Learned estimates of DFT results for real and hypothetical materials (not simulated directly)

At the ML-r2SCAN+rVV10 shifted to the HSE06 gap level, WAs2S2 in Pc, monoclinic shows a n (E ∥ c, λ = 589 nm) of 3.55.
At the ML-r2SCAN meta-GGA level, Tl3Ba2US6 in C2/m, monoclinic shows a constant-volume specific heat capacity at 298 K of 0.218 J/(g K).
At the ML-r2SCAN+rVV10 level, Na2Cu2UTe4 in C2/m, monoclinic shows a ρλ product along the best axis of 37.5 ×10⁻¹⁶ Ω m².
According to ML-r2SCAN meta-GGA, a neutral N monovacancy in ScHf2N3 in P6_3mc, hexagonal has a M_tot(with vacancy) − M_tot(pristine) of 0.000 Bohr magnetons.